Wherever a method is named below, the value is a machine-learned estimate of what it would give, not a calculation or measurement. Some random noise has been added.

We consider an interface holding H impurities at 9.4e14 cm⁻² between Ag(001) and Ru-ended caesium chloride-type RuSi(111) (remark: not checked against measurements), for which the ML-r2SCAN relaxed adhesion energy (work per area to split the interface, minimized over which surface keeps the impurity) is 1.8 J/m².
For an interface holding an amount of C equivalent to 2/3 ML between CuAu(101) and Li3PO4(110) (lithiophosphate structure) (remark: this method failed a lab check: a work of adhesion's change between two substrates), ML-r2SCAN+rVV10 gives the work of separation (relaxed separated slabs minus the joined interface, per unit area, with the impurity on its preferred side) as 0.3 J/m².
For Bi(0001)/Ti-ended aluminium diboride-type TiB2(0001) with 0.57 ML of N between film and substrate (remark: this method has passed no lab check, and failed one on pairs that react), the film-substrate work of separation (including relaxation, with the impurity remaining on the surface where it is more stable) at the ML-r2SCAN+rVV10 level of theory is 1.53 J/m².
If ML-r2SCAN is used for the Au(111)/A-type sesquioxide-type La2O3(0001) interface with a sheet density of 1.1e15 F atoms per cm² (remark: not checked against measurements), the resulting work of adhesion (energy per area to part the interface into relaxed surfaces, leaving the impurity where the energy is lower) is 0.0 J/m².
